Formula; Space group; Functional; T_lum (film thickness 10 nm) [%]
Sr6Zn5In; Pmmn; ML-r2SCAN; 38
ZrMg14Sc; P4/mmm; ML-r2SCAN; 20
Pd5OsLa2; Cmmm; ML-r2SCAN; 22
GaSnGe4; P2/m; ML-r2SCAN+rVV10; 22